tetragonal KHfON (I4₁md, no. 109) | ML-r²SCAN | electronic part of the relative permittivity at the r²SCAN level 4.25
trigonal Sr₃Mg₂Cu₂P₄ (P3̄m1, no. 164) | ML-r²SCAN | high-frequency dielectric constant 8.7
hexagonal WN₂ (P6̄m2, no. 187) | ML-r²SCAN | high-frequency dielectric constant 13.1
monoclinic SnH₈C₆N₆O₂ (C2/c, no. 15) | ML-HSE06 | high-frequency dielectric constant 2.62
NbO(SbO4) (P4/n) | ML-r²SCAN | high-frequency dielectric constant 4.35
orthorhombic Rb₂Mg₄NpHg₂As₂I₁₂ (Imm2, no. 44) | ML-r²SCAN | electronic part of the relative permittivity at the r²SCAN level 4.89
monoclinic ZnZrF₆ (C2/m, no. 12) | ML-HSE06 | high-frequency dielectric constant 2.09
triclinic C₁₀H₉BrO₅ (P1̄, no. 2) | ML-HSE06, on the structure from r2SCAN+U | high-frequency dielectric constant 2.89
orthorhombic Ba₂TeO₅ (Cmmm, no. 65) | ML-HSE06 | high-frequency dielectric constant 3.51
trigonal Mg₅Nb₄O₁₅ (P3, no. 143) | ML-r²SCAN | electronic part of the relative permittivity at the r²SCAN level 4.35
BaCa2Ag12I12Br6 (P2221) | ML-r²SCAN | electronic part of the relative permittivity at the r²SCAN level 4.21
ZrCrO4 (P2/c) | ML-r2SCAN+U and HSE06 | high-frequency dielectric constant 5.94
orthorhombic In₆HfO₁₁ (Cmc2₁, no. 36) | ML-PBE0 | high-frequency dielectric constant 4.15
MgS2O7 (P1) | ML-r²SCAN | electronic part of the relative permittivity at the r²SCAN level 2.26
tetragonal BeAs₂O₄ (P4₂/mbc, no. 135) | ML-r2SCAN+U and HSE06 | high-frequency dielectric constant 3.44
apatite-type Ba₅(PO₄)₃F | ML-HSE06 | high-frequency dielectric constant 2.75
orthorhombic Na₂ZnTe₂ (Ibam, no. 72) | ML-r²SCAN | electronic part of the relative permittivity at the r²SCAN level 5.60
Sr5HfTi2PbO13 (P21/m) | ML-HSE06 | high-frequency dielectric constant 4.39
cubic LiLaRh₄O₈ (F4̄3m, no. 216) | ML-r²SCAN | high-frequency dielectric constant 7.19
K3ScCr2S6 (C2/m) | ML-r²SCAN | electronic part of the relative permittivity at the r²SCAN level 5.88
NaCo2F5 (Cmcm) | ML-r2SCAN+U and HSE06 | high-frequency dielectric constant 2.12
Nd2Tb4O9 (P2/m) | ML-HSE06 | high-frequency dielectric constant 3.86
Ba3Al4O9 (P-1) | ML-r²SCAN | high-frequency dielectric constant 2.93
tetragonal K₄La₄HfTi₃O₁₆ (P4/nmm, no. 129) | ML-r²SCAN | electronic part of the relative permittivity at the r²SCAN level 4.04
Mg2YSbO6 (P21/c) | ML-r²SCAN | electronic part of the relative permittivity at the r²SCAN level 3.58
monoclinic Y₄Cr₃MoO₁₆ (P2/c, no. 13) | ML-HSE06, on the structure from r2SCAN | high-frequency dielectric constant 4.51
orthorhombic Al₃PSe₃ (Immm, no. 71) | ML-r²SCAN | electronic part of the relative permittivity at the r²SCAN level 6.89
orthorhombic CsAgBr₂ (Cmcm, no. 63) | ML-r2SCAN and r2SCAN+rVV10 | high-frequency dielectric constant 3.43
Sr2CaBi2 (Cmc21) | ML-r2SCAN and r2SCAN+rVV10 | high-frequency dielectric constant 8.5
Ca2NiN2 (I4/mmm) | ML-r2SCAN and HSE06 | high-frequency dielectric constant 5.76
GaAgSnGeSe5 (P-1) | ML-r²SCAN | electronic part of the relative permittivity at the r²SCAN level 8.6
In3SbTe6 (P21/m) | ML-HSE06 | high-frequency dielectric constant 16.5